Surrogate-model predictions

ML-r²SCAN+rVV10 predicts that Fm-3m Pd(110) on Fm-3m Au(110) has a work of separation (WoS) of 3.01 J/m².

ML-r²SCAN+rVV10 predicts that Pm-3m YB6(110) on C2/m HgCdO2(11-1) (remark: this method failed a lab check: work of separation) has a work of separation (WoS) of 2.16 J/m².

ML-r²SCAN+rVV10 predicts that Imm2 Cu2SnTe3(101) on Fm-3m Cu(111) has a work of separation (WoS) of 1.52 J/m².

ML-r²SCAN+rVV10 predicts that hexagonal LiPd(0001)/orthorhombic Fe<sub>3</sub>Al<sub>2</sub>Si<sub>4</sub>(010) has a work of separation (WoS) of 3.3 J/m².

ML-r²SCAN+rVV10 predicts that B2 HoRh(110)/β-ThCl<sub>4</sub>(101) (remark: this method failed a lab check: work of separation) has a work of separation (WoS) of 0.91 J/m².

ML-r²SCAN+rVV10 gives tetragonal TiAl(110)/cubic CoAl(110) a work of separation (WoS) of 3.63 J/m².

ML-r²SCAN+rVV10 gives cubic BaNbO<sub>3</sub>(100)/monoclinic TaSb<sub>2</sub>(20-1) a work of separation (WoS) of 1.33 J/m².

ML-r²SCAN+rVV10 predicts that α-V<sub>2</sub>C(111)/tetragonal Mn<sub>2</sub>Au(001) has a work of separation (WoS) of 4.08 J/m².